NaF(100)/TiS3(001) / ML-r2SCAN+rVV10 / shortest distance across 3.12 Å
LaPt2(100)/InS(100) / ML-r2SCAN+rVV10 / shortest distance across 2.45 Å
IrO2(110)/CdSnAs2(100) / ML-r2SCAN+rVV10 / shortest distance across 1.94 Å
ThP(100)/Zr3GeO8(101) / ML-r2SCAN+rVV10 / shortest distance across 2.29 Å
ZrSiSe(001)/ScPO4(100) / ML-r2SCAN+rVV10 / shortest distance across 2.97 Å
PbZrO3(001)/YCuO2(11-22) / ML-r2SCAN+rVV10 / shortest distance across 2.10 Å
YOF(0001)/SnO2(100), fit 2 / ML-r2SCAN+rVV10 / shortest distance across 2.06 Å
PbSe(100)/LaSe(100) / ML-r2SCAN+rVV10 / shortest distance across 3.02 Å
Ar(110)/rhombohedral GeTe(11-20) / ML-r2SCAN+rVV10 / shortest distance across 3.72 Å
Pnnm CuSe2(101) on P42/nmc HfO2(100), fit 4 / ML-r2SCAN+rVV10 / shortest distance across 2.58 Å
TaTe4(100)/Bi2Te2Se(0001) / ML-r2SCAN+rVV10 / shortest distance across 3.60 Å
Ca3SnO(110)/Bi2Ti4O11(100) / ML-r2SCAN+rVV10 / shortest distance across 2.17 Å